Predictions of a model fitted to DFT for possibly hypothetical materials (not simulated directly).

Calculations on Ag2SeO3 (space group P21/c) with ML-r2SCAN yield an electronic permittivity of 4.61.

Calculations on Ca9Ag2Cu4O14 (space group C2/m) with ML-r2SCAN yield an electronic permittivity by r2SCAN of 5.11.